Surrogate-model predictions for possibly hypothetical materials.

Crystal	Space group	Case	Functional	Remark	Result
tetragonal Mg6NiNb5	No. 81	-	ML-DFT (r2SCAN)	-	plasma frequency ωp 2.67 eV
triclinic V6MgO15	No. 1	(110) surface	ML-DFT (r2SCAN)	-	E_vac − EF 5.89 eV
SrLaAl4Si2	Cmcm	-	ML-DFT (r2SCAN)	-	K0 65 GPa
rhombohedral SnScF6	No. 148	-	ML-hybrid DFT (HSE06)	-	predicted VBM–CBM gap 2.24 eV
Cr2H2AgN3	P21	-	ML-r2SCAN+rVV10	-	hole effective mass mp* 1.85 m0
a-Co-B-Si (11 at.% B and 9 at.% Si, balance Co)	-	-	ML-DFT (r2SCAN)	a learned potential made the glass	E_form 0.01 eV/atom
I-43d Bi4Si3O12(100)/Pnma Ca2Si(100) stack	-	-	ML-r2SCAN+rVV10 with HSE06 band edges	-	VBO (Bi4Si3O12 relative to Ca2Si) -3.19 eV
monoclinic C10H12I4N2Pb	No. 14	-	ML-hybrid DFT (HSE06)	-	predicted VBM–CBM gap 2.46 eV
tetragonal ScMg6LiO8	No. 123	(311) surface, from the bulk band edges	ML-hybrid DFT (HSE06)	-	ionisation energy 6.04 eV
tetragonal Ga2PtPdBa	No. 119	-	ML-DFT (r2SCAN)	-	K0 67 GPa
monoclinic In9Hf19N9	No. 12	neutral missing nitrogen atom, N-rich limit	ML-DFT (r2SCAN)	-	formation energy 3.84 eV
Sc(0001) on top of Al2O3(0001) (corundum type)	-	-	ML-r2SCAN+rVV10	this method failed a lab check	separation work 2.04 J/m²